Estimates for ideal, clean interfaces

At the ML-estimated r2SCAN+rVV10 level, I-43m Pd16S7(110) on Pm-3m TiRu(100) shows a W_sep of 4.62 J m-2. According to ML-estimated r2SCAN+rVV10, I4/mcm Hf2Si(001) on a Fm-3m YP(100) substrate has a W_sep of 2.61 J m-2. According to ML-estimated r2SCAN+rVV10, Fm-3m Pt(111) on a R-3c Fe2O3(0001) substrate (remark: this method failed a lab check: work of separation) has a W_sep of 1.9 J m-2. According to ML-estimated r2SCAN+rVV10, P-6m2 NbN(10-10) on a P-3m1 PtSe2(0001) substrate has a W_sep of 0.38 J m-2.